Surrogate-model predictions

- GaN, complex formed by Co at an interstitial site and Ga-site Al: estimated HSE06 pairing energy for Al_Ga⁰ + Co_i⁺² ⇌ (Al_Ga–Co_i)⁺² (isolated defects minus complex) -0.01 eV